Values estimated by a neural network (not simulated directly)

With ML-r²SCAN, we obtain for Hf3Mo2Si (P6_3/mmc) a logarithmic volume derivative of the magnetic moment of 4.6. Calculations on Ta2Mn (P-3) with ML-r²SCAN yield a logarithmic volume derivative of the magnetic moment of 8.0. Calculations on BaFeS3 (Cmcm) with ML-r²SCAN+U yield a logarithmic volume derivative of the magnetic moment of 0.3. Calculations on Co2STe3 (Pm) with ML-r²SCAN yield a logarithmic volume derivative of the magnetic moment of 1.3. Calculations on AuF5Fe (I2_13) with ML-r²SCAN yield a logarithmic volume derivative of the magnetic moment of 0.0. Calculations on Li2Mn(NH2)4 (Pna21) with ML-r²SCAN yield a logarithmic volume derivative of the magnetic moment of 0.1. Calculations on Fe8La2Ru (P4/mmm) with ML-r²SCAN yield a logarithmic volume derivative of the magnetic moment of 0.7. Calculations on C5Hf4Mn10Sn10Ta6 (Fmmm) with ML-r²SCAN yield a logarithmic volume derivative of the magnetic moment of 1.4. Calculations on CaCu2InScTi2 (Fm-3m) with ML-r²SCAN yield a logarithmic volume derivative of the magnetic moment of 1.3. With ML-r²SCAN, we obtain for Co7Ir9Si3Ta14Tm3 (F-43m) (remark: 4f moments left out) a logarithmic volume derivative of the magnetic moment of 2.5. Calculations on Ga2NiSc (Cmcm) with ML-r²SCAN yield a logarithmic volume derivative of the magnetic moment of 0.5. With ML-r²SCAN+rVV10, we obtain for NiScSe2 (P2_1/c) a logarithmic volume derivative of the magnetic moment of 1.0. Calculations on LaCo3PdN (P6/mmm) with ML-r²SCAN yield a logarithmic volume derivative of the magnetic moment of 1.0. With ML-r²SCAN+U, we obtain for Mn2O8Te3 (P4_2/m) a logarithmic volume derivative of the magnetic moment of 0.0. Calculations on Bi2FeNiO6 (R-3) with ML-r²SCAN+U yield a logarithmic volume derivative of the magnetic moment of 0.2. Calculations on F4TlV (Cmmm) with ML-r²SCAN+U yield a logarithmic volume derivative of the magnetic moment of 0.0. Calculations on As2CoEr (P4/nmm) with ML-r²SCAN (remark: 4f moments left out) yield a logarithmic volume derivative of the magnetic moment of 2.4. Calculations on Ni2ZnS4 (C2/m) with ML-r²SCAN yield a logarithmic volume derivative of the magnetic moment of 2.2. With ML-r²SCAN+U, we obtain for Cu5O15Sr6 (R32) a logarithmic volume derivative of the magnetic moment of 0.3. With ML-r²SCAN, we obtain for Sr3SnRu2O9 (P63/mmc) a logarithmic volume derivative of the magnetic moment of 0.3. Calculations on Nb5Ru4V (P4/mmm) with ML-r²SCAN yield a logarithmic volume derivative of the magnetic moment of 6.5. With ML-r²SCAN, we obtain for Ba6Cu5O (R-3c) a logarithmic volume derivative of the magnetic moment of 0.4. With ML-r²SCAN+rVV10, we obtain for Ba6CeNi4 (Fmmm) a logarithmic volume derivative of the magnetic moment of 0.4. Calculations on BaCuMnP (P4/nmm) with ML-r²SCAN yield a logarithmic volume derivative of the magnetic moment of 0.5. With ML-r²SCAN, we obtain for Mn3N6Ti2V (P-1) a logarithmic volume derivative of the magnetic moment of 0.7. Calculations on EuSiZn (P6_3/mmc) with ML-r²SCAN yield a logarithmic volume derivative of the magnetic moment of 0.0. Calculations on CrGe3Y (P6_3/mmc) with ML-r²SCAN yield a logarithmic volume derivative of the magnetic moment of 1.5. With ML-r²SCAN+U, we obtain for B2CaMnO3S3 (R-3) a logarithmic volume derivative of the magnetic moment of 0.3. With ML-r²SCAN, we obtain for Ba2Co3Fe (P6_3/mmc) a logarithmic volume derivative of the magnetic moment of 0.4. With ML-r²SCAN, we obtain for BrO18Os6Ra4 (Cmmm) a logarithmic volume derivative of the magnetic moment of 0.8. Calculations on BaCoLaO6Ru (P2_1) with ML-r²SCAN+U yield a logarithmic volume derivative of the magnetic moment of 0.2. With ML-r²SCAN, we obtain for Cu4Si2Sr3 (C2/m) a logarithmic volume derivative of the magnetic moment of 0.1.